# Learned estimates of DFT results for possibly hypothetical materials

ML-r2SCAN+rVV10 predicts that glassy Al0.49La0.24Si0.14Zr0.13O0.818N0.545 (remark: a learned potential made the glass) has a density of 4.43 g/cm³.

ML-r²SCAN gives amorphous W33Cu62Fe5 (remark: a learned potential made the glass) a density of 12.94 g/cm³.

ML-r2SCAN+rVV10 predicts that glassy 62.2Ta2O5·31.9HfO2·5.9Nb2O5 (remark: a learned potential made the glass) has a density of 7.59 g/cm³.

ML-r2SCAN+rVV10 gives glassy 41.7La2O3·25Nb2O5·33.3HfO2 (remark: a learned potential made the glass) a density of 6.37 g/cm³.

ML-r2SCAN+rVV10 predicts that glassy 56Ta2O5·44P2O5 (remark: a learned potential made the glass) has a density of 5.28 g/cm³.

ML-r2SCAN+rVV10 predicts that amorphous Ta31Ga17Te52 (remark: a learned potential made the glass) has a density of 8.05 g/cm³.

ML-r²SCAN predicts that melt-quenched amorphous Ni66Nb26B8 (remark: a learned potential made the glass) has a density of 8.77 g/cm³.

ML-r2SCAN+rVV10 predicts that glassy Sb16Te60Se24 (remark: a learned potential made the glass) has a density of 5.59 g/cm³.

ML-r2SCAN+rVV10 gives amorphous Hf79Ta12Ti9 oxide (remark: a learned potential made the glass) a density of 8.86 g/cm³.

ML-r2SCAN+rVV10 predicts that glassy 51.9ZnO·23.5Ga2O3·24.7SnO2 (remark: a learned potential made the glass) has a density of 5.73 g/cm³.

ML-r2SCAN+rVV10 predicts that glassy 78SiO2·13.4Al2O3·4.9B2O3·3.7Ta2O5 (remark: a learned potential made the glass) has a density of 2.61 g/cm³.

ML-r2SCAN+rVV10 gives glassy In25Sc5Te64Se6 (remark: a learned potential made the glass) a density of 5.61 g/cm³.